According to ML-r2SCAN+rVV10 with HSE06 band edges, the silicon (111)/SrGeTeO$_{6}$ (11-20) interface has a conduction band offset E$_{c}$(Si) − E$_{c}$(SrGeTeO$_{6}$) of -0.51 eV.

At the ML-r2SCAN+rVV10 shifted to the HSE06 gap level, YUS$_{4}$ (#12) shows an ideal solar conversion efficiency of a 0.5 micron thick PV cell without phonon-assisted absorption of 9.4 %.